Machine-learning estimates, not calculations

The As_O-F_O associate in θ-aluminum oxide was studied in ML-predicted HSE06, where its binding energy of the complex (positive = bound) for As_O (q = -1) + F_O (q = +1) ⇌ (As_O-F_O) (q = 0) equals 1.07 eV.
The K_Ga-Be_i associate in alpha-gallium(III) nitride was studied in ML-HSE06, where its binding energy of the complex (positive = bound) for neutral pair from neutral constituents equals 6.8 eV.
The Ca_Ga-Mg_Ga associate in beta-gallium(III) oxide was studied in estimated HSE06, where its binding energy of the complex (positive = bound) for Ca_Ga (q = 0) + Mg_Ga (q = 0) ⇌ (Ca_Ga-Mg_Ga) (q = 0) equals 0.55 eV.
The B_C-Cl_Si associate in zincblende silicon carbide was studied in ML-predicted HSE06 (remark: shallow levels aren't counted), where its donor level (0/+) above E_v equals 1.71 eV.